These calculated values have been blurred a little, so none is exact

{"compound": "monoclinic ZrO2", "space_group": "P21/c", "system": "interstitial F atom and a single Ge atom replacing Zr on neighbouring sites", "method": "approximate HSE06", "remark": "Ge_Zr–F_i can rearrange into a lower defect", "transition level above valence band (-1/-3) [eV]": 3.75}
{"compound": "wurtzite GaN", "system": "complex of Ca replacing a Ga atom and Ge on the Ga site", "method": "approximate HSE06", "binding energy evaluated at the valence band's top [eV]": 0.37}
{"compound": "α-quartz SiO2", "system": "As on Si's site next to interstitial O", "method": "approximate HSE06", "binding energy with pair and constituents neutral [eV]": 1.9}
{"compound": "cubic In2O3", "system": "Zr-on-In substitution as a nearest neighbour of one Sn atom in place of a host In atom", "method": "approximate HSE06", "complex binding energy, Sn_In(+1) + Zr_In(+1) → Sn_In–Zr_In(+2) [eV]": -0.1}